A fitted model's guesses for possibly hypothetical materials (not simulated directly)

ML-DFT-PBEsol gives Cr<sub>3</sub>Ni<sub>2</sub>Sn<sub>4</sub>Au<sub>3</sub>C in Pmmm a modulus of rigidity of 48.0 GPa.
ML-DFT (r2SCAN) gives Ni2Mo3O12 in C2/c a modulus of rigidity of 26.2 GPa.
ML-r2SCAN+U predicts that Pt<sub>3</sub>(NbO<sub>3</sub>)<sub>3</sub>·H<sub>2</sub>O in P-1 has a modulus of rigidity of 47.7 GPa.
ML-DFT (r2SCAN) predicts that Ru<sub>2</sub>MnGa in Fm-3m has a modulus of rigidity of 130 GPa.
ML-DFT (r2SCAN) predicts that ScAl<sub>4</sub>Mn<sub>2</sub> in P6<sub>3</sub>/mmc has a modulus of rigidity of 73 GPa.
ML-DFT (r2SCAN) gives Mg4Ir2SnZn in P-1 a modulus of rigidity of 38.4 GPa.
ML-r2SCAN+rVV10 predicts that Rb<sub>4</sub>CaBr<sub>6</sub> in P4/mmm has a modulus of rigidity of 8.1 GPa.
ML-DFT (r2SCAN) gives GeNiBeAs in Pmn21 a modulus of rigidity of 57 GPa.
ML-DFT (r2SCAN) gives Sc<sub>4</sub>AuGaO in Cmcm a modulus of rigidity of 55 GPa.
ML-r2SCAN+rVV10 gives NaAl2In3Se6S2 in P-1 a modulus of rigidity of 14.1 GPa.
ML-DFT (r2SCAN) predicts that La<sub>4</sub>Pt<sub>3</sub>Cd in Pmm2 has a modulus of rigidity of 18.4 GPa.
ML-DFT (r2SCAN) predicts that In<sub>2</sub>CaAu<sub>2</sub> in P4/mbm has a modulus of rigidity of 22.4 GPa.